Machine-learning estimates, not calculations

At the ML-estimated r2SCAN+rVV10 level, Ir2Si (100) [Pnma] deposited on MoSe2 (0001) [P63/mmc] (remark: this method failed a lab check: work of separation) shows a work of separation W_sep of 1.38 J/m².
According to ML-estimated r2SCAN+rVV10, P63/mmc Co(10-10) on Fm-3m TbN(100) (remark: this method failed a lab check: work of separation) has a work of separation W_sep of 2.12 J/m².
At the ML-estimated r2SCAN+rVV10 level, LuRh2 (100) [Fd-3m] deposited on HfTe2 (0001) [P-3m1] shows a work of separation W_sep of 1.39 J/m².
According to ML-estimated r2SCAN+rVV10, a film of Pt (111) on Si-terminated CoSi (111) (remark: this method has passed no lab check, and failed one on pairs that react) has a work of separation W_sep of 3.99 J/m².
At the ML-estimated r2SCAN+rVV10 level, Pm-3m YPd3(100) on P-3m1 La2O2Se(01-11) (remark: this method failed a lab check: work of separation) shows a work of separation W_sep of 1.45 J/m².
At the ML-estimated r2SCAN+rVV10 level, Mo3B2 (100) [P4/mbm] deposited on NiF2 (110) [P42/mnm] (remark: this method failed a lab check: work of separation) shows a work of separation W_sep of 1.58 J/m².
At the ML-estimated r2SCAN+rVV10 level, P42/mnm CoGa3(001) on P4/nmm SmSF(001) (remark: this method failed a lab check: work of separation) shows a work of separation W_sep of 1.28 J/m².
At the ML-estimated r2SCAN+rVV10 level, Rb2P3 (111) [Fmmm] deposited on GeTe (11-20) [R3m] shows a work of separation W_sep of 0.49 J/m².